# ML estimates for possibly hypothetical materials (not calculations)

Mg0.125Zn0.875O/AlN heterostructure grown on ZnO(10−10) by ML-HSE06 + spin-orbit coupling (remark: this method failed a lab check) => valence band offset ΔEv (positive if lower in AlN) 0.45 eV